Surrogate-model predictions

crystal; space group; system; functional; migration barrier [eV]
MgO; -; magnesium-vacancy-assisted migration of magnesium-site barium, -2 charge state; ML-estimated DFT-r2SCAN; 2.78
tetragonal TiSrO3; I4/mcm; Al(i) diffusion, +3 charge state; ML-DFT-r2SCAN; 0.81
Ir; Fm-3m; Ag migration by the vacancy mechanism, fcc, on Ir's site, paired with a vacancy of Ir; ML-DFT-r2SCAN; 2.5
θ-Al2O3; C2/m; oxygen-vacancy-assisted migration of oxygen-site phosphorus, -1 charge state; ML-estimated DFT-r2SCAN; 4.23
CdTe; -; Ar(i) diffusion, neutral; ML-estimated DFT-r2SCAN; 0.74
diamond-cubic C; Fd-3m; carbon-vacancy-assisted migration of carbon-site fluorine, +1 charge state; estimated DFT-HSE06; 6.21
rhombohedral YOF; R-3m; B(i) diffusion, +1 charge state; surrogate DFT-HSE06; 0.95
bixbyite Y2O3; Ia-3; F(i) diffusion, +1 charge state; surrogate DFT-HSE06; 2.45
rhombohedral AlLaO3; R-3c; Ca(i) diffusion, +2 charge state; ML-predicted DFT-HSE06; 1.42
AlN; -; Ar(i) diffusion, neutral; ML-estimated DFT-r2SCAN; 1.02
TiO2; P42/mnm; Si migration by the interstitial mechanism, rutile, charge 0; ML-predicted DFT-r2SCAN; 0.9
tetragonal ZrO2; P42/nmc; zirconium-vacancy-assisted migration of zirconium-site niobium, -3 charge state; surrogate DFT-r2SCAN; 3.55
polar orthorhombic HfO2; Pca21; Sc(i) diffusion, +1 charge state; estimated DFT-HSE06; 2.39
bixbyite Sc2O3; Ia-3; oxygen-vacancy-assisted migration of oxygen-site arsenic, +3 charge state; ML-DFT-HSE06; 2.1
ordered ferroelectric Hf0.5Zr0.5O2; Pc; P(i) diffusion, +3 charge state; ML-predicted DFT-r2SCAN; 1.42
cuprite Cu2O; Pn-3m; S(i) diffusion, -2 charge state; estimated DFT-r2SCAN; 0.39